Surrogate-model predictions

- alpha-Al2O3 (R-3c), nearest-neighbor pair of an extra, interstitial K atom and F on the O site: ML-predicted HSE06 binding energy (positive if they attract) (between neutral defects) 2.47 eV
- monoclinic HfO2, C-on-O substitution adjacent to a single B atom replacing Hf: estimated HSE06 fixed-charge binding energy (q = +1) 3.84 eV
- monoclinic ZrO2, hydrogen atom at an interstitial site beside substitutional iron on the zirconium sublattice: ML-predicted HSE06 defect-pair binding energy for Fe_Zr(+1) + H_i(+1) → Fe_Zr–H_i(+2) -0.04 eV
- cubic Sc2O3, Si at an O site beside B substituting for Sc: surrogate HSE06 charge-conserving binding energy for B_Sc(0) + Si_O(0) → B_Sc–Si_O(0) 2.47 eV